Surrogate-model predictions

At the estimated HSE06 level, substitutional N on the O sublattice beside a Fe_Hf substitution in HfO2 in Pca21 shows a binding energy for E_F pinned at the conduction band's bottom of -0.43 eV.
According to surrogate HSE06, Ti at a site normally held by Si in the first coordination shell of the Ca_C substitutional defect in 4H-SiC has an association energy for Ca_C(+3) + Ti_Si(0) → Ca_C–Ti_Si(+3) of 1.01 eV.
At the surrogate HSE06 level, the As_N-Zr_Al pair in 2H-AlN shows a binding energy evaluated at mid-gap of 0.13 eV.
At the estimated HSE06 level, an extra, interstitial O atom beside Nb substituting for Al in α-Al2O3 (remark: shallow levels aren't counted) shows a position of the 0/-1 level above the VBM of 4.85 eV.